# Predictions of a model fitted to DFT for known or invented materials

[ML-r2SCAN+rVV10] Fe(110) on Al-ended Ti2AlC(0001) (211 MAX structure) (remark: this method failed a lab check): work of separation = 3.87 J/m²
[ML-r2SCAN+rVV10] Pd(001) bonded to YTaO4(−111) (remark: this method failed a lab check): work of separation = 1.12 J/m²
[ML-r2SCAN+rVV10] Ta(110) bonded to Nb-ended NbB2(0001) (remark: this method failed a lab check): work of separation = 5.48 J/m²
[ML-r2SCAN+rVV10] Ga(010) bonded to Ti-ended TiB2(0001) (remark: this method failed a lab check): work of separation = 3.80 J/m²